| compound | symmetry | system | method | electron effective mass [m₀] |
|---|---|---|---|---|
| Cs3Lu2Cl9 | R-3c | - | ML-r²SCAN+rVV10 | 3.2 |
| C16H15N3O2S | P-1 | - | ML-r²SCAN+rVV10 | 7.0 |
| cubic RhTlFr2F6 | Fm-3m, No. 225 | - | ML-DFT-r2SCAN | 1.78 |
| tetragonal MnMgSe2 | P4/mmm, No. 123 | - | ML-DFT-r2SCAN | 0.41 |
| Ba5CaTe6 | C2/m | - | ML-r²SCAN+rVV10 | 0.38 |
| RbGd2CuSe4 | C2 | - | ML-r²SCAN+rVV10 | 0.77 |
| rhombohedral MgBeSiO7B2 | R3, No. 146 | - | ML-DFT-r2SCAN | 0.60 |
| GePbC8O8 | Cm | - | ML-DFT-r2SCAN | 3.2 |
| BaSO4 | I-42m | - | ML-r²SCAN+U | 0.53 |
| rhombohedral ZnCd4Se5 | R3m, No. 160 | - | ML-r²SCAN+rVV10 | 0.107 |
| orthorhombic AuGdSrTe3 | Cmcm, No. 63 | - | ML-r²SCAN+rVV10 | 0.83 |
| CaLaO(BO3) | Ccc2 | - | ML-DFT-r2SCAN | 0.97 |
| monoclinic Co10H10K2O8Se2 | P21/c, No. 14 | - | ML-r²SCAN+rVV10 | 10.4 |
| YAuOS | P2221 | - | ML-DFT-r2SCAN | 1.00 |
| monoclinic KH4C2PO6 | P21, No. 4 | - | ML-DFT-r2SCAN | 9.7 |
| monoclinic NpSrK2S4 | P21/m, No. 11 | - | ML-r²SCAN+rVV10 | 7.9 |
| C12H30IN6NaO6 | R-3 | - | ML-r²SCAN+rVV10 | 0.93 |
| monoclinic Se9H18O5 | P21, No. 4 | - | ML-r²SCAN+rVV10 | 2.30 |
| tetragonal CdCu2GeS4 | I-4, No. 82 | carriers: both | ML-HSE06 with spin-orbit coupling where it matters, over all directions | 0.182 |
| monoclinic Hg3Ti3ZrO11 | Cc, No. 9 | - | ML-HSE06 with spin-orbit coupling where it matters, over all directions | 0.61 |
| Na2CuO2 | Immm | - | ML-DFT-r2SCAN | 3.3 |
| triclinic C24H28N2Br6 | P-1, No. 2 | - | ML-r²SCAN+rVV10 | 4.8 |
| orthorhombic AlCs3Si4 | Pmmn, No. 59 | - | ML-DFT-r2SCAN | 0.69 |
| Ag8Sn4TeSe4S7 | Cmc21 | - | ML-DFT-r2SCAN | 0.124 |
| orthorhombic CrScCaO4 | Imma, No. 74 | - | ML-r²SCAN+U | 1.54 |
| orthorhombic SnAu2BaSe4 | I222, No. 23 | - | ML-r²SCAN, without spin-orbit coupling, over all directions | 0.42 |
| monoclinic UCaCs2Se4 | P2/m, No. 10 | - | ML-r²SCAN+rVV10 | 3.3 |
| triclinic Al2GaSI5 | P-1, No. 2 | - | ML-DFT-r2SCAN | 1.18 |
| triclinic Sn2Hg3Cs2S8 | P-1, No. 2 | - | ML-r²SCAN+rVV10 | 0.35 |
| monoclinic CoMn2SbO6 | C2/m, No. 12 | - | ML-r²SCAN+U | 2.73 |
| Nd2Ge2O7 | Fd-3m | - | ML-DFT-r2SCAN | 0.35 |
| tetragonal AgCuCr2Sr2O6 | P4/n, No. 85 | - | ML-DFT-r2SCAN | 1.20 |